## Mn2AsO5 (Pnma, #62)
ML-r²SCAN, quasi-harmonic to first order results
average linear CTE at 300 K (r2SCAN): 6.8 10⁻⁶/K

## SnZr8Si7 (P-1, #2)
ML-r²SCAN, quasi-harmonic to first order results
average linear CTE at 300 K (r2SCAN): 7.9 10⁻⁶/K